ML-r2SCAN meta-GGA predicts that AuPd6F2 (P-62m) has an unscreened intraband plasma energy of 3.26 eV. ML-r2SCAN meta-GGA predicts that orthorhombic Ga3 Sb4 Zn4 (Immm, orthorhombic) has a negative of the ratio of the real to the imaginary part of the permittivity at 633 nm of 0.14.